Estimated by a model fitted to DFT

[surrogate r2SCAN+rVV10] tetragonal SrGa4(101) on top of orthorhombic ScAlO3(001) (remark: this method failed a lab check: work of separation): work of separation = 0.88 J/m²
[surrogate r2SCAN+rVV10] P42/mnm MoO2(101) on Pnma Ni2Si(001): work of separation = 2.55 J/m²